Neural-network predictions for real and hypothetical materials.

Within ML-r2SCAN, a neutral oxygen vacancy (V_{O}) in Mo₄Ir₄Sr₄Ba₃RbO₂₄ (P-43m) (oxygen-rich environment) is found to have a defect formation energy of 4.16 eV.
A neutral oxygen vacancy (V_{O}) in InLiGe₂O₆ (C2/c) (oxygen-rich environment) was studied in ML-r2SCAN, where its defect formation energy equals 3.51 eV.
A neutral tin vacancy (V_{Sn}) in SnScTe₃ (P-31m) (tin-rich environment) was studied in ML-r2SCAN+rVV10, where its defect formation energy equals 1.71 eV.
Within ML-r2SCAN, a neutral Fe vacancy in TiFe14Au (Cmmm) (Fe-rich) is found to have a defect formation energy of 1.62 eV.
Within ML-r2SCAN+rVV10, a neutral silver vacancy (V_{Ag}) in SnSrAg₂Te₂S₂ (Pm) (silver-rich environment) is found to have a defect formation energy of 0.25 eV.
A neutral La vacancy in LaNiAgGe2 (I-4m2) (La-rich) was studied in ML-r2SCAN, where its defect formation energy equals 4.76 eV.
A neutral oxygen vacancy (V_{O}) in Ta₂CuO₆ (Pbcn) (oxygen-rich environment) was studied in ML-r2SCAN, where its defect formation energy equals 3.92 eV.
A neutral aluminum vacancy (V_{Al}) in Al₂InTlAs₄ (I-4) (aluminum-rich environment) was studied in ML-r2SCAN+rVV10, where its defect formation energy equals 3.83 eV.
A neutral palladium vacancy (V_{Pd}) in Tl₄P₂PdS₄O₄ (C2/m) (palladium-rich environment) was studied in ML-r2SCAN, where its defect formation energy equals 2.39 eV.
A neutral oxygen vacancy (V_{O}) in Fr₂OHCl (P2₁/m) (oxygen-rich environment) was studied in ML-HSE06, where its defect formation energy equals 3.59 eV.
Within ML-r2SCAN, a neutral oxygen vacancy (V_{O}) in Fe₄Pb₃O₁₂ (P-1) (oxygen-rich environment) is found to have a defect formation energy of 1.20 eV.
Within ML-r2SCAN, a neutral oxygen vacancy (V_{O}) in Co₃Ni₂O₈ (C2/m) (oxygen-rich environment) is found to have a defect formation energy of 2.36 eV.
Within ML-r2SCAN, a neutral nitrogen vacancy (V_{N}) in Al₂BeGeN₄ (I-42m) (nitrogen-rich environment) is found to have a defect formation energy of 4.96 eV.
Within ML-r2SCAN+rVV10, a neutral Cl vacancy in AlP3N3HBr4Cl6 (P-1) (Cl-rich) is found to have a defect formation energy of 2.67 eV.
A neutral Mn vacancy in MgMn2Rh9 (P4/mmm) (Mn-rich) was studied in ML-r2SCAN, where its defect formation energy equals 2.74 eV.
A neutral palladium vacancy (V_{Pd}) in Mg₂Sc₂AgGe₄Pd (P4/mbm) (palladium-rich environment) was studied in ML-r2SCAN, where its defect formation energy equals 1.89 eV.